# Surrogate-model predictions

With ML-r2SCAN meta-GGA, we obtain for one aluminum and one strontium atom with their lattice sites swapped in Sr₂Al₂HfO₇ [P4̄2₁m] (charge: 0) an antisite pair formation energy (nearby sites) of 4.25 eV.
With ML-r2SCAN+rVV10, we obtain for one iron and one sulfur atom with their lattice sites swapped in Fe₃S₄ [R3̄m] (charge: 0) an antisite pair formation energy (nearby sites) of 3.78 eV.
Calculations on Ga and Hf on each other's sites in Hf5Ga3 [P63/mcm] (charge: 0) with ML-r2SCAN meta-GGA yield an antisite pair formation energy (nearby sites) of 2.87 eV.
With ML-r2SCAN meta-GGA, we obtain for one germanium and one zinc atom with their lattice sites swapped in La₂Ni₆ZnGe [C2/m] (charge: 0) an antisite pair formation energy (nearby sites) of 0.28 eV.
With ML-r2SCAN meta-GGA, we obtain for one sulfur and one zirconium atom with their lattice sites swapped in ZrS [P6̄m2] (charge: 0) an antisite pair formation energy (nearby sites) of 8.89 eV.
Calculations on one nitrogen and one silicon atom with their lattice sites swapped in La₄SiN₂Se [P2/m] (charge: 0) with ML-r2SCAN+rVV10 yield an antisite pair formation energy (nearby sites) of 1.40 eV.
With ML-r2SCAN meta-GGA, we obtain for Sr and Ga on each other's sites in SrGaGe [Imm2] (charge: 0) an antisite pair formation energy (nearby sites) of 2.96 eV.
Calculations on one sulfur and one copper atom with their lattice sites swapped in Cu₈GeS₆ [Pna2₁] (charge: 0) with ML-r2SCAN meta-GGA yield an antisite pair formation energy (nearby sites) of 2.91 eV.